Estimates only: a machine-learned model predicted what each named method would give, and no value below is a calculation or measurement. Some random noise has been added.

Result for Be substituting for Si at the Si(100) face beneath a layer of amorphous Ta0.7Ga0.3O2.2 (remark: an idealized interface; a learned potential made the glass), estimated r²SCAN level, segregation energy (energy change on moving the dopant from inside the semiconductor to its most stable interface site): -2.39 eV.
System: the C interstitial placed at the amorphous Ga0.7La0.3O1.5-on-Si(100) interface (remark: an idealized interface; a learned potential made the glass); functional: estimated r²SCAN; segregation energy (minimum dopant energy over interface sites minus its energy within the semiconductor): about -0.08 eV.
Here the segregation energy (final minus initial energy as the dopant leaves the semiconductor interior for the best interface site) for one vanadium atom in an interstitial position at the buried interface of NiGe-covered Si(100) (remark: an idealized interface) is given by estimated r²SCAN as -2.05 eV.
Result for one Si atom in place of a host Ge atom in the interfacial region of CaGe/Ge(110) (remark: an idealized interface), estimated r²SCAN level, segregation energy (minimum dopant energy over interface sites minus its energy within the semiconductor): 0.40 eV.
This section concerns interstitial Ni at the buried interface of La5Si3-covered Si(100) (remark: an idealized interface), whose dopant segregation energy (positive if the dopant prefers the semiconductor interior to every interface site) in estimated r²SCAN is -1.2 eV.
Going by estimated r²SCAN, the bulk-to-interface segregation energy for a single Cr interstitial sitting between the CoSi2 film and the SiGe(110) surface (remark: an idealized interface) should be -3.1 eV.
Estimated r²SCAN predicts the segregation energy (final minus initial energy as the dopant leaves the semiconductor interior for the best interface site) for one B atom in place of a host Ge atom at the junction of Ni3Ge (Cu3Au type) and Ge(111) (remark: an idealized interface) to be about -0.35 eV.
The estimated r²SCAN number for the segregation energy per dopant atom of a substitutional Sb atom at the plane of contact between VN and Si(100) (remark: an idealized interface) is about -0.8 eV.
Estimated r²SCAN puts the solute segregation energy (energy with the dopant at its preferred interface site less that with it in the semiconductor) for an extra Zn atom between lattice sites at the interface of TiCr2 (relaxed from COD 1525361) on Si(111) (remark: an idealized interface) at -1.6 eV.
Estimated r²SCAN | one vanadium atom in an interstitial position sitting between the Sb film and the SiGe(110) surface (remark: an idealized interface) | interface segregation energy | -0.58 eV
Estimated best-site segregation energy (interface minus semiconductor interior) for a single Cr interstitial at the interface of Ge(100) with an overlayer of GdSi (remark: an idealized interface) (estimated r²SCAN): about -3.61 eV.
With estimated r²SCAN, the segregation energy per dopant atom for the Al_i defect at the junction of ZrGe and Ge(111) (remark: an idealized interface) is -1.7 eV.
Estimated r²SCAN puts the segregation energy per dopant atom for an interface between Ru and SiGe(110) containing one Li atom in an interstitial position (remark: an idealized interface) at -1.29 eV.
